1. Ru3Y electrode on amorphous SiO2: ML-r²SCAN (remark: a learned potential made the glass; this method failed a lab check) effective work function 3.51 eV
2. amorphous Si0.66Y0.22P0.12O1.95: ML-r²SCAN with HSE06's shift (remark: a learned potential made the glass; this method failed a lab check) estimated Tauc gap 6.78 eV
3. As2Ga5 (space group C2/m): ML-r²SCAN plasma frequency 4.10 eV
4. amorphous Si0.42Sr0.32Zr0.22Al0.04O1.66: ML-r²SCAN with HSE06's shift (remark: a learned potential made the glass; this method failed a lab check) estimated Tauc gap 5.73 eV
5. AlN(000-1) contacted by MoB: ML-r²SCAN with HSE06 band edges (remark: this method failed a lab check) electron barrier 2.37 eV
6. ThNi2(10-11) [P6/mmm] on a ZrSe3(001) [P2_1/m] substrate: ML-r²SCAN+rVV10 with HSE06 band edges (remark: this method failed a lab check) electron barrier 0.03 eV
7. GaAsP (P content 25%)/ZnMgS (Zn content 18.75%) interface, coherently strained to (001)-oriented GaAs: ML-HSE06+SOC (remark: this method failed a lab check) electron barrier from the first layer into the second 0.30 eV
8. Th3PbO8 (space group I-43m), (110) facet, from the bulk band edges: ML-HSE ionization potential 6.42 eV
9. InBa2Sb2H (space group P4_2/mcm): ML-r²SCAN+rVV10 estimated band gap 0.50 eV
10. Nb5Si3(100) [I4/mcm] on a SiC(100) [F-43m] substrate: ML-r²SCAN+rVV10 with HSE06 band edges (remark: this method failed a lab check) electron barrier 0.44 eV
11. Cr2SrBaP2O10 (space group C2/c): ML-r²SCAN+U and HSE06 electronic permittivity 3.06
12. P42/mnm MgF2(100) on F-43m SiC(110): ML-r²SCAN+rVV10 with HSE06 band edges valence offset (film less substrate) -5.70 eV
13. Ti(11-20)–ML Sb2Te3 interface: ML-r²SCAN+rVV10 unrelaxed work of separation 5.21 J/m²
14. YRu2O6 (space group P21/c), (11-1) surface: ML-r²SCAN work function 5.54 eV
15. Mn4Ti3Si (space group R-3m), (12-38) facet: ML-r²SCAN work function 3.68 eV
16. Cu2O (space group Pn-3m), interstitial H: ML-r²SCAN with HSE06 band edges (remark: further charges may be stable) transition level above valence band (0/-1) 1.45 eV